{"formula": "P2_13 PtAl(100) on a Fm-3m CaF2(110) substrate", "xc": "ML-r2SCAN+rVV10", "remark": "this method failed a lab check", "ideal work of separation (W_sep) [J/m^2]": 0.8}
{"formula": "AgInS2", "sg": "Pna21", "case": "Sn on In's site", "xc": "ML-hybrid DFT (HSE06)", "remark": "further charges may be stable", "(-1/0) thermodynamic transition level above the valence band edge [eV]": 1.6}
{"formula": "C18H20N4", "sg": "P-1", "xc": "ML-DFT (r2SCAN)", "high-frequency dielectric constant ε∞ (r2SCAN)": 2.9}
{"formula": "PdS", "sg": "P42/m", "case": "P on S's site", "xc": "ML-DD-RSH-CAM", "remark": "further charges may be stable", "(0/+1) thermodynamic transition level above the valence band edge [eV]": 0.5}